# ML estimates (not first-principles results)

Within ML-r2SCAN meta-GGA, melt-quenched amorphous In<sub>0.74</sub>Si<sub>0.14</sub>Ga<sub>0.12</sub>O<sub>1.57</sub> (remark: a learned potential made the glass) is found to have a static dielectric constant of 13.9.